{"formula": "film of tetragonal TaO2(100) on trigonal CaZn2As2(10-11)", "xc": "ML-r2SCAN+rVV10", "remark": "this method failed a lab check", "work of separation [J/m²]": 0.57}
{"formula": "amorphous SnInZnGaOx (Sn:In:Zn:Ga = 39:24:20:17)", "xc": "ML-r2SCAN+rVV10", "remark": "a learned potential made the glass", "formation energy [eV/atom]": -1.77}
{"formula": "LaPt5 contact to ZnS(001)", "xc": "ML-DFT (r2SCAN)", "interface energy [J/m²]": 0.41}
{"formula": "Cu–Ti glass (53 at.% Cu and 47 at.% Ti, mass density 2.671 g cm⁻³)", "xc": "ML-DFT (r2SCAN)", "remark": "a learned potential made the glass", "static dielectric constant": 17.3}